# Machine-learning estimates for materials that may not exist (not first-principles results)

At the ML-r²SCAN+rVV10 level, Cu₂ZnSnSe₄ (100) with a LaSe (100) overlayer (remark: this method failed a lab check) shows a work of separation of 1.46 J/m².